Rough figures, taken from calculations and perturbed at random

Within approximate HSE06, one As atom in place of a host N atom adjacent to interstitial Be in wurtzite GaN is found to have a binding energy (positive if they attract) (As_N(0) + Be_i(+2) → As_N–Be_i(+2)) of 0.11 eV.
Migration of interstitial bromine in La2O3 (P-3m1) (hexagonal, charge -1) was studied in approximate r2SCAN, where its hopping barrier for long-range diffusion (within the (0 0 1) plane) equals 1.58 eV.
Within approximate HSE06, the nearest-neighbour pair of a single C atom replacing As and substitutional As on the Ga site in zinc-blende GaAs is found to have a ε(+1/0) above the valence band maximum of 0.18 eV.
One Sr atom in place of a host Hf atom immediately neighbouring the La-on-Zr substitution in Hf0.5Zr0.5O2 in hafnia's polar orthorhombic form, with Hf and Zr in alternate (001) planes was studied in approximate HSE06 (remark: the host may rearrange around La_Zr–Sr_Hf(+1); the host may rearrange around Sr_Hf(+1)), where its pair binding energy at total charge +1 equals 0.39 eV.
Within approximate HSE06, the Ge_Al-Li_Al complex in wurtzite AlN is found to have a binding energy of the pair in charge state -1 of 1.3 eV.
Within approximate HSE06, the Cu_Zn-F_O pair in wurtzite ZnO is found to have a transition level above valence band (+1/0) of 2.17 eV.
Within approximate HSE06, the 1NN complex of substitutional Hf on the Al site with a single O vacancy in θ-Al2O3 (remark: Hf_Al–v_O(+3) has rearranged away from the named sites) is found to have a binding energy (positive if they attract) (Hf_Al(+1) + v_O(+2) → Hf_Al–v_O(+3)) of -0.8 eV.
S occupying one O site as a nearest neighbour of a single N interstitial in m-HfO2 was studied in approximate HSE06 (remark: S_O–N_i(-1) can rearrange into a lower defect; S_O–N_i(-3) may not be converged; S_O–N_i can rearrange into a lower defect; a level of S_O–N_i may be missing), where its CBM-referenced depth of ε(-1/-3) equals 2.21 eV.
Within approximate HSE06, the N_Si-Zn_Si pair in diamond cubic Si (Fd-3m) is found to have a binding energy of the pair in charge state -1 of 1.99 eV.
Interstitial tantalum diffusion in LaAlO3 (R-3c) (rhombohedral, charge +2, unpaired electrons: 1) was studied in approximate r2SCAN, where its migration barrier (in all three dimensions) equals 1.7 eV.
Within approximate r2SCAN, interstitial N in TiSi2 (Fddd) (C54) is found to have a migration barrier (along [0 1 1]) of 0.82 eV.
Ni_i, q = +1 in Ga2O3 (C2/m) (β-phase, unpaired electrons: 1) was studied in approximate r2SCAN, where its hopping barrier for long-range diffusion (along [0 1 0]) equals 0.28 eV.